Estimates, from a fitted model

Columns: ML-estimated bulk modulus [GPa]; ML-estimated thermal conductivity k [W/(cm K)]; ML-estimated Debye temperature [K]; ML-estimated formation enthalpy [eV/atom]
I0.05Ag1.75S: 56, 0.00292, 156, -0.13
Ho2Zr3Pb2O13: 158, 0.0192, 406, -3.0
Al2BaBi2Pt2Ti6: 105, 0.0176, 285, -0.63
SnPAl4: 67, 0.177, 359, -0.14
Ti2AlC0.6N0.4: 153, 0.309, 724, -0.9
Fe0.8B0.2PO4: 72, 0.0490, 520, -2.3
TeSnO4: 47.1, 0.0269, 281, -1.5
NdNi12Mo6: 209, 0.150, 391, -0.10